# ML estimates for real and hypothetical materials (not simulated directly)

ML-DFT (r2SCAN) run on NbW on amorphous HfSiO4 (remark: a learned potential made the glass) finished: work of adhesion W_ad for rigid separation = 2.02 J/m^2